According to ML-r2SCAN with HSE06 band edges, a NbRh3 contact to InGaAs2(001) (remark: this method failed a lab check) has an Ec − EF at the interface of 0.02 eV.